Surrogate-model predictions

We ran ML-estimated r2SCAN on interstitial Ta diffusion in SiC (F-43m) (3C, charge +2) and found that its activation energy for migration is 1.96 eV.
When the Mn_i-Ni_i complex in cubic BAs is calculated with surrogate HSE06, the binding energy for all-neutral constituents is 0.32 eV.